Surrogate-model predictions

- LaRu2(100) [Fd-3m]/CaCN2(01-12) [R-3m] interface: ML-r2SCAN+rVV10 (remark: this method failed a lab check: work of separation) work of separation 0.98 J m⁻²
- Fm-3m NbN(100) on Ibam V6Si5(110): ML-r2SCAN+rVV10 work of separation 2.69 J m⁻²
- Mg3NF3(100) [Pm-3m]/NbRuSb(110) [F-43m] interface: ML-r2SCAN+rVV10 work of separation 1.02 J m⁻²
- CoGe(110) [C2/m]/MoC(10-11) [P-6m2] interface: ML-r2SCAN+rVV10 work of separation 3.54 J m⁻²
- Ti(0001) [P6_3/mmc]/Nb(100) [Im-3m] interface: ML-r2SCAN+rVV10 work of separation 4.23 J m⁻²
- Ag(100) [Fm-3m]/Ag2O(100) [Pn-3m] interface: ML-r2SCAN+rVV10 (remark: this method failed a lab check: work of separation) work of separation 2.03 J m⁻²
- Fd-3m PrMg2(111) on Fm-3m TaC(100): ML-r2SCAN+rVV10 work of separation 2.23 J m⁻²
- Cu(100) [Fm-3m]/Ru(10-11) [P6_3/mmc] interface: ML-r2SCAN+rVV10 work of separation 4.22 J m⁻²
- Zn(0001)/GaPO4(01−12) (berlinite structure): ML-r2SCAN+rVV10 (remark: this method failed a lab check: a work of adhesion's change between two substrates) work of separation 0.46 J m⁻²
- YSi2(10-10) [P6/mmm]/C(0001) [P6_3/mmc] interface: ML-r2SCAN+rVV10 work of separation 0.31 J m⁻²
- PdS2(001) [Pbca]/BeTe(110) [F-43m] interface: ML-r2SCAN+rVV10 work of separation 0.24 J m⁻²
- MoP2(010) [Cmc2_1]/Zr3AlN(001) [Cmcm] interface: ML-r2SCAN+rVV10 work of separation 2.64 J m⁻²
- ZrOS(110) [P2_13]/InSb(110) [F-43m] interface: ML-r2SCAN+rVV10 work of separation 0.53 J m⁻²
- V3Sn(100) [Pm-3n]/MgAu(100) [Pm-3m] interface: ML-r2SCAN+rVV10 work of separation 2.54 J m⁻²
- GeO2(100) [P4_2/mnm]/Ba2In2O5(100) [Ima2] interface: ML-r2SCAN+rVV10 work of separation 1.63 J m⁻²
- K2PtCl4(201) [P4/mmm]/HfO2(100) [P4_2/nmc] interface: ML-r2SCAN+rVV10 work of separation 0.59 J m⁻²
- Ir(110) [Fm-3m]/TiAl(110) [P4/mmm] interface: ML-r2SCAN+rVV10 work of separation 5.77 J m⁻²
- Ta2Se(001) [P4/nmm]/CsN3(101) [I4/mcm] interface: ML-r2SCAN+rVV10 (remark: this method failed a lab check: work of separation) work of separation 0.25 J m⁻²
- TaNi3(010) [Pmmn]/Ta4N5(100) [I4/m] interface: ML-r2SCAN+rVV10 work of separation 3.8 J m⁻²
- LaPb3(111) [Pm-3m]/Na2Te(111) [Fm-3m] interface: ML-r2SCAN+rVV10 (remark: this method failed a lab check: work of separation) work of separation 0.38 J m⁻²
- Au(100) [Fm-3m]/VH2(110) [Fm-3m] interface: ML-r2SCAN+rVV10 work of separation 2.37 J m⁻²
- YH2(111) [Fm-3m]/Ho(0001) [P6_3/mmc] interface: ML-r2SCAN+rVV10 work of separation 2.06 J m⁻²
- PdGe(101) [Pnma]/ScVO4(101) [I4_1/amd] interface: ML-r2SCAN+rVV10 (remark: this method failed a lab check: work of separation) work of separation 0.74 J m⁻²
- NiS(11-20) [R3m]/BaAgP(10-10) [P6_3/mmc] interface: ML-r2SCAN+rVV10 (remark: this method failed a lab check: work of separation) work of separation 1.02 J m⁻²
- Sc(0001) on Pb-ended PbTiO3(100) (tetragonal perovskite structure): ML-r2SCAN+rVV10 (remark: this method failed a lab check: a work of adhesion's change between two substrates) work of separation 1.9 J m⁻²
- Cr(110) [Im-3m]/HoNiSb(110) [F-43m] interface: ML-r2SCAN+rVV10 (remark: this method failed a lab check: work of separation) work of separation 2.75 J m⁻²
- BaTiO3(110) [P4mm]/AlInN2(110) [Pmc2_1] [wurtzite (10-10)] interface: ML-r2SCAN+rVV10 work of separation 2.02 J m⁻²
- Ag2BaSnS4(100) [I222]/La2O2Se(0001) [P-3m1] interface: ML-r2SCAN+rVV10 work of separation 0.57 J m⁻²
- Cu(100) [Fm-3m]/FePt(100) [P4/mmm] interface: ML-r2SCAN+rVV10 work of separation 3.25 J m⁻²
- YCu5(10-10) [P6/mmm]/BaTe(100) [Fm-3m] interface: ML-r2SCAN+rVV10 (remark: this method failed a lab check: work of separation) work of separation 0.97 J m⁻²
- Rb2O(111) [Fm-3m]/MoO3(100) [Pnma] interface: ML-r2SCAN+rVV10 work of separation 0.9 J m⁻²
- Cu3Au(111)/N-terminated Ti3AlN(111) (antiperovskite structure): ML-r2SCAN+rVV10 (remark: this method has passed no lab check, and failed one on pairs that react) work of separation 2.48 J m⁻²